A fitted model's guesses for real and hypothetical materials (not first-principles results).

MnS(100) (Fm-3m) with a TaO2(100) (P42/mnm) overlayer by ML-r2SCAN+rVV10 with HSE06 band edges (remark: this method failed a lab check) → Φ_Bn 1.24 eV